Estimates, from a fitted model

# ML-estimated refractive index
Sb₀.₂Bi₀.₈SeI 3.63
ZnHfSi₂O₇ 1.75
Eu2Cd2HgGe2Se8 2.69
KSb(CN)2 1.78
CaV₀.₆₆W₀.₃₄O₃ 2.27
BNb0.6O4Ta0.4 2.25
LaTaF₈ 1.48
Na₃Ca₂Tb₃W₆O₂₆ 2.00